Estimates, from a fitted model

Columns: ML-estimated elastic stiffness constant C33 [GPa]; ML-estimated Young modulus [gigapascals]; ML-estimated characteristic Debye temperature [K]; ML-estimated highest optical phonon frequency [cm⁻¹]
Nb0.0263Mg0.035Al0.93Zr0.0088N: 337, 283, 871, 818
Al0.84Y0.16N: 293, 239, 727, 840
WSe1.7S0.3: 56, 90, 235, 385
Sm2NbVO8: 283, 136, 406, 869
LuSb0.5P0.5O4: 320, 172, 426, 1021
Si6P (space group P6/mmm, No. 191): 155, 148, 567, 545
ScN6: 61, 42.2, 349, 2363
V0.66Mo0.34O2: 350, 221, 579, 743
Y2Ta2FeCuO10: 236, 175, 427, 814
Cs2Mn3S7Hg3: 51, 34.0, 164, 370
SbS: 36.7, 37.5, 202, 302
SrRe0.05Br0.95F: 53, 56, 246, 315
YbAsSe4: 61, 38.1, 177, 277
O13PtSc3V3: 227, 122, 442, 909
ZnS0.95F0.05: 123, 84, 334, 352
SrZn(CO3)2: 101, 96, 438, 1443
TlAsH6: 26.5, 19.1, 177, 2080
HoNNi2Y2: 167, 123, 295, 440
Rb5Ti2NiCl15: 34.3, 23.3, 186, 361
Cs2Ge0.08Sn0.92F6 (space group P-3m1): 36.6, 24.7, 178, 583
LuNi2B2O: 321, 239, 420, 845
CuO3: 50, 63, 329, 924
LaY2Co4B4C4: 262, 222, 528, 1028
Nd1.6Ce0.4CuO4: 244, 184, 406, 586
HgInF5: 100, 50, 211, 532
NiBrF7: 28.2, 31.3, 239, 676
SeTcO3: 53, 29.4, 208, 884
HoNi2B2O: 311, 237, 456, 834
Sr(HO)2: 35.5, 48.4, 337, 3942
Be2SnO4: 369, 264, 670, 955
Rh0.85Ir0.15NbO4: 357, 208, 478, 822
Mg0.99Mn0.01O2H2 (space group P-3m1, No. 164): 48.9, 88, 574, 4004